Machine-learning estimates, not calculations

At the ML-estimated HSE06 level, Ta migration by the interstitial mechanism in MoS2 in P63/mmc (bulk 2H, charge +2) shows a diffusion barrier of 1.7 eV.
According to ML-r2SCAN, Nb_Y with a neighbouring V_Y in the -2 charge state in Y2O3 in Ia-3 (bixbyite) has a rate-limiting migration barrier of 3.17 eV.
At the ML-estimated HSE06 level, Cl substituting for O and substitutional Ge on the Al site on neighbouring sites in α-Al2O3 (remark: shallow levels aren't counted) shows a E(+2/0) − E_VBM of 4.91 eV.
According to estimated HSE06, a complex of tellurium at a silicon site and titanium in place of one silicon atom in diamond cubic Si has a Fermi-level-dependent binding energy at mid-gap of 0.49 eV.